Rough figures, taken from calculations and perturbed at random.

In the approximate HSE06 + SOC description of an AlAs1−xPx (x = 0.9375)/GaAs1−xPx (x = 0.875) heterostructure on AlP(001), the conduction band step from AlAs0.0625P0.9375 to GaAs0.125P0.875 is about 0.4 eV.
This section concerns the MoTeSe/GaS vdW heterojunction, whose conduction band step from GaS to MoTeSe in approximate r2SCAN+rVV10 with HSE06 band edges is -0.72 eV.
The approximate HSE06 data give the migration barrier along [0 0 1] for S migration by the vacancy mechanism in GeO2 (P3121, α-quartz, on O's site, paired with a vacancy of O, charge +2) as 2.8 eV.
Approximate r2SCAN predicts the transition level ε(2−/3−) measured from the VBM for C on Si's site next to a vacancy of N in β-Si3N4 (P63/m) (remark: C_Si–v_N(-3) can rearrange into a lower defect; C_Si–v_N can rearrange into a lower defect) to be 3.95 eV.
[approximate r2SCAN+rVV10 with HSE06 band edges] The conduction band step from CsPbBr3 to InGaAs2 for tetragonal InGaAs2(112) [zincblende (110)] on a cubic CsPbBr3(110) substrate is 0.33 eV.
Property: association energy for neutral defects (positive = bound); system: the C-C pair (C(O)–C(O)) in monoclinic zirconia (P21/c, no. 14) (remark: a level of C_O–C_O may be missing); approximate HSE06 value: 4.37 eV.
